- RuSrSeO6 in P312, No. 149: ML-r²SCAN vibrational free energy at 600 K -41 meV per atom
- MoWTeSe3 in P-6m2, No. 187: ML-r²SCAN+rVV10 vibrational free energy at 600 K -141 meV per atom